| Formula | Symmetry | Case | Functional | Remark | Result |
|---|---|---|---|---|---|
| rhombohedral Li4Ta3NbO12 | R3 | Ti atom occupying a Nb lattice site (TiNb), Δμ at the growth limit of lowest defect ΔHf | ML-r²SCAN with HSE06 band edges | further charges may be stable | E_form (EF at midgap) -0.25 eV |
| monoclinic Ba2SiSe4 | P2_1/m | Ta atom occupying a Si lattice site (TaSi), Δμ at the growth limit of lowest defect ΔHf | ML-r²SCAN+rVV10 with HSE06 band edges | further charges may be stable | E_form (EF at midgap) 0.67 eV |
| orthorhombic Nd3AsO7 | Cmcm | N atom occupying an O lattice site (NO) | an ML model of the study of a defect (r²SCAN, against HSE06's band edges) | further charges may be stable | E_form (mid-gap Fermi level, growth conditions favoring the defect) 3.04 eV |
| tetragonal SiS2 | I-42d | Co atom occupying a Si lattice site (CoSi) | an ML model of the study of a defect (r²SCAN, against HSE06's band edges) | further charges may be stable | E_form (mid-gap Fermi level, growth conditions favoring the defect) 1.21 eV |
| orthorhombic PbS | Cmcm | Al at an interstitial site (Al_i) | an ML model of the study of a defect (r²SCAN+rVV10, against HSE06's band edges) | further charges may be stable | E_form (mid-gap Fermi level, growth conditions favoring the defect) 0.73 eV |
| AgInSe2 | I-42d | In vacancy, in the growth that favours it most | ML-r²SCAN with HSE06 band edges | further charges may be stable | E_form (EF at midgap) 2.11 eV |
| triclinic YPSe3S | P-1 | Cd atom occupying an Y lattice site (CdY), Δμ at the growth limit of lowest defect ΔHf | ML-r²SCAN+rVV10 with HSE06 band edges | further charges may be stable | E_form (EF at midgap) 0.84 eV |
| Zn8Se7S | F-43m | S on Se's site, in the growth that favours it most | ML-r²SCAN with HSE06 band edges | further charges may be stable | E_form (EF at midgap) 0.02 eV |
| InCTe | R-3m | I on Te's site, in the growth that favours it most | ML-r²SCAN+rVV10 with HSE06 band edges | further charges may be stable | E_form (EF at midgap) 0.89 eV |
| monoclinic CaY2HfSe6 | C2/c | antisite Ca on the Hf sublattice (CaHf), Δμ at the growth limit of lowest defect ΔHf | ML-r²SCAN+rVV10 with HSE06 band edges | further charges may be stable | E_form (EF at midgap) 0.73 eV |
| orthorhombic TiSiO4 | Cmmm | Nb atom occupying a Ti lattice site (NbTi) | an ML model of the study of a defect (r²SCAN, against HSE06's band edges) | further charges may be stable | E_form (mid-gap Fermi level, growth conditions favoring the defect) -0.24 eV |
| tetragonal LaBiCu2O2Se2 | P4mm | H at an interstitial site (H_i), Δμ at the growth limit of lowest defect ΔHf | ML-r²SCAN with HSE06 band edges | further charges may be stable | E_form (EF at midgap) 1.30 eV |